Surrogate-model predictions

We ran ML-estimated r2SCAN+rVV10 on orthorhombic YSi(001)/α-Pa(110) and found that its ideal work of separation is 2.7 J/m².